Estimates for ideal, clean interfaces

Calculations on R-3m PtTe(0001) on Pnma Sr3GeO(100) with estimated r2SCAN+rVV10 (remark: this method failed a lab check: work of separation) yield an interfacial work of separation of 1.1 J m⁻².